A fitted model's guesses:

Formula, Space group, System, Functional, Remark, Result
Ar (111) (Fm-3m) grown on LiF (100) (Fm-3m), -, -, ML-r²SCAN+rVV10 with HSE06 band edges, -, valence band offset Ev(film) − Ev(substrate) -1.55 eV
Li2Mg2(SO4)3, #60, "C-for-O substitution (CO), Δμ at the growth limit of lowest defect ΔHf", ML-r²SCAN with HSE06 band edges, further charges may be stable, formation energy (EF = Eg/2) 5.44 eV
TlInF4 (1 1 -1), #15, from the bulk band edges, ML-r2SCAN, -, ionization potential 6.78 eV
LaPt2/c-BN (110), -, -, ML-r2SCAN, -, interface energy 3.32 J m⁻²
Ba20MgV3Ag16, #166, -, ML-r2SCAN, -, B0 21.0 GPa
Na2ZrMo3O12 (3 3 -1), #15, -, an ML model of the study of adsorption in HSE06+D4 (starting from r²SCAN's structures), -, E_ads of H2O (HSE06+D4) -1.07 eV
amorphous Si55Al45 oxynitride with 32% N, -, -, an ML model of a learned potential, -, density 2.76 g/cm^3
NbNi3/GaN (0001), -, -, ML-r²SCAN with HSE06 band edges, this method failed a lab check, n-SBH 1.04 eV
Tl4Al6SiO13, #120, -, ML-HSE06, -, ε∞ 3.31
Ca6ZnPbO8, #123, -, ML-r²SCAN+U, -, predicted band-gap energy 1.05 eV
"a-HfO2-MgO-TiO2 (30 mol% MgO and 17 mol% TiO2, balance HfO2)", -, -, ML-r²SCAN+rVV10, a learned potential made the glass, E_form -3.48 eV per atom
Tl4MgBr6, #167, -, ML-r²SCAN+rVV10, -, shear modulus 9.1 GPa
Os (0001) (P63/mmc)/Bi2In4S9 (001) (P21/m), -, -, ML-r²SCAN+rVV10, this method failed a lab check, interfacial work of separation 2.10 J m⁻²
Mg2CuTa2O8 (2 0 -1), #12, -, ML-r2SCAN, -, ionization potential 6.10 eV
"a-La2O3-HfO2-SiO2-Ta2O5 (28.8 mol% HfO2, 19.7 mol% SiO2 and 6.1 mol% Ta2O5, balance La2O3)", -, -, ML-r2SCAN, a learned potential made the glass, εs 21.0
NdMnIrSi2 (0 0 1), #119, -, ML-r2SCAN, -, sulfur adsorption energy calculated with the r²SCAN functional -2.71 eV